Machine-learning estimates, not calculations

surrogate r2SCAN+rVV10 gives a film of TiSi2(001) (Fddd) on face-centered cubic Au(110) a work of separation W_sep of 2.7 J m⁻².
surrogate r2SCAN+rVV10 gives Pm-3m Sr3BiN(110) on I-42m NiSi3P4(102) a work of separation W_sep of 1.2 J m⁻².